Compound; Functional; Remark; Result
non-crystalline gallium-germanium-selenium (17 at.% Ga, 6 at.% Ge and 77 at.% Se); ML-r²SCAN+D3; a learned potential made the glass; predicted bandgap without tail states 1.40 eV
amorphous Si71Al20Y5O4 oxynitride with 28% N; ML-DFT (r2SCAN); a learned potential made the glass; predicted band gap Eg including band-tail states 3.72 eV
non-crystalline gallium-silicon-arsenic-selenium (7 at.% Ga, 5 at.% Si, 28 at.% As and 60 at.% Se); ML-r²SCAN+D3; a learned potential made the glass; predicted bandgap without tail states 1.72 eV
non-crystalline gallium-silicon-arsenic-selenium (32 at.% Ga, 16 at.% Si, 12 at.% As and 40 at.% Se); ML-r²SCAN+D3; a learned potential made the glass; predicted bandgap without tail states 1.86 eV
non-crystalline Y-Sr-Ta-O (cation ratio Y:Sr:Ta = 38:35:27); ML-hybrid DFT (HSE06); a learned potential made the glass; predicted band gap Eg including band-tail states 4.88 eV
non-crystalline Al-Si-Mg-Sc-O (cation ratio Al:Si:Mg:Sc = 43:38:12:7); ML-DFT (r2SCAN); a learned potential made the glass; predicted band gap Eg including band-tail states 4.33 eV
amorphous Pt68Sc32 oxide; ML-hybrid DFT (HSE06); a learned potential made the glass; predicted band gap Eg including band-tail states 3.81 eV
non-crystalline Si₂₀.₅Al₁₈.₉O₄₃N₁₇.₆; ML-hybrid DFT (HSE06); a learned potential made the glass; predicted band gap Eg including band-tail states 4.51 eV
non-crystalline arsenic-sulfur (57 at.% As and 43 at.% S); ML-hybrid DFT (HSE06); a learned potential made the glass; predicted bandgap without tail states 2.28 eV
non-crystalline Ge₄TeS₅; ML-r²SCAN+D3; a learned potential made the glass; predicted bandgap without tail states 1.72 eV
non-crystalline germanium-silicon-arsenic-tellurium-selenium (29 at.% Ge, 12 at.% Si, 19 at.% As, 6 at.% Te and 34 at.% Se); ML-hybrid DFT (HSE06); a learned potential made the glass; predicted bandgap without tail states 1.77 eV
amorphous Mg55Sc36La9 oxide; ML-hybrid DFT (HSE06); a learned potential made the glass; predicted band gap Eg including band-tail states 4.78 eV
amorphous Ge72Fe28 oxide; ML-hybrid DFT (HSE06); a learned potential made the glass; predicted band gap Eg including band-tail states 4.48 eV
non-crystalline gallium-germanium-arsenic-selenium (13 at.% Ga, 17 at.% Ge, 27 at.% As and 43 at.% Se); ML-hybrid DFT (HSE06); a learned potential made the glass; predicted bandgap without tail states 1.97 eV
non-crystalline Ta/Y-doped SiO₂ (7 cation % Ta and 5 cation % Y); ML-hybrid DFT (HSE06); a learned potential made the glass; predicted band gap Eg including band-tail states 5.79 eV
amorphous Ge17Al5S61Se17; ML-r²SCAN+D3; a learned potential made the glass; predicted bandgap without tail states 2.10 eV